These calculated values have been blurred a little, so none is exact.

Method: approximate r²SCAN; property: energy barrier for three-dimensional migration; structure: Au migration by the interstitial mechanism in YF3 (Pnma, orthorhombic, charge -1); value: 1.0 eV.
Note that the approximate r²SCAN diffusion activation energy for vacancy-assisted diffusion of substitutional silicon on niobium sites in bcc columbium is about 3.23 eV.
Entry for an aluminum substitutional on silicon neighboring a lanthanum substitutional on zirconium in zircon-type ZrSiO4 (remark: Al_Si–La_Zr(+2) can rearrange into a lower defect; the host may rearrange around Al_Si–La_Zr(+2); the host may rearrange around Al_Si–La_Zr(+1)): approximate PBE0 (2+/+) CTL above the VBM = 0.97 eV.
The entry for a Σ11(332) grain boundary in Cu with S for its roomy atom records the approximate LDA (VASP, on a learned potential's structure, mesh ang: 32) segregation energy per defect as -0.6 eV.
The ΔE (substituting for Si in Si atomic layer 2, relative to the main interface site) that approximate r²SCAN assigns to Se in place of Ge or Si at the interface of Si0.75Ge0.25 on Si(110) (1.19×10¹⁴ per cm²) (remark: the alloy is an ordered stand-in) is 0.04 eV.
The entry for a zinc substitutional on aluminum neighboring a hydrogen interstitial defect in corundum (aluminum(III) oxide) records the approximate HSE06 metastable (0/-) CTL above the VBM as 6.7 eV.
For the n-type Schottky barrier height for a ScIr2/ZnO(000-1) stack (remark: this method failed its lab check), the approximate r2SCAN with HSE06 band edges value is about -0.2 eV.
For a carbon substitutional on silicon neighboring a nitrogen substitutional on oxygen in α-quartz silicon(IV) oxide (P3_221, no. 154), the binding energy E_b (neutral pair from neutral constituents, isolated defects minus complex) at the approximate HSE06 level of theory is about 1.13 eV.
With approximate HSE06, the energy barrier for three-dimensional migration for vacancy-assisted diffusion of substitutional scandium on gallium sites in zinc-blende gallium monoarsenide (q = -3) is 2.2 eV.
Within the approximate HSE06 approximation, the ΔE_m ([0 0 1] direction) for migration of the silicon interstitial in rutile tin(IV) oxide (q = +4) (remark: In r2SCAN a form with the displaced host atom further from the guest, or the host further rearranged, lies up to 0.2 eV below the lowest compact form) takes the value 0.53 eV.
Approximate r²SCAN predicts the diffusion activation energy for Sn migration by the vacancy mechanism in W (Im-3m, bcc, on W's site, paired with a vacancy of W) to be about 4.72 eV.
For Fm-3m Cs2PbCl6(110) with a P2_1/c As2S3(010) overlayer, we find the approximate r2SCAN+rVV10 with HSE06 band edges conduction band lineup (As2S3 measured from Cs2PbCl6) to be 2.52 eV.
Here the binding energy E_b (Cu_Ga (q = -2) + Zn_Ga (q = -1) ⇌ (Cu_Ga-Zn_Ga) (q = -3), isolated defects minus complex) for Cu on Ga's site next to Zn on Ga's site in zinc-blende GaAs (F-43m) is given by approximate HSE06 as -0.73 eV.
The predicted binding energy E_b (neutral pair from neutral constituents, isolated defects minus complex) for an indium substitutional on tin neighboring a sodium substitutional on tin in α-tin(II) oxide (P4/nmm, no. 129), using approximate HSE06, is -0.1 eV.
For Ru with F in solid solution (650 K), the GB segregation free energy expected from approximate r²SCAN is about -1.83 eV.
